ML-DFT-r2SCAN gives hexagonal Ru3Sc3CP2 (No. 189) an imaginary dielectric function ε2 (interband only) at 2 eV of 20.0. ML-DFT-r2SCAN gives hexagonal Pd4GaZn2AlSc8 (No. 191) an E_form (SOC) of -0.69 eV per atom. ML-r2SCAN with HSE06's shift gives a-BSiOx (B:Si = 58:42) (remark: a learned potential made the glass; this method failed a lab check) a refractive index (633 nm) of 1.459. ML-DFT-r2SCAN gives tetragonal MnCrSi (No. 107) a Debye temp. of 612 K.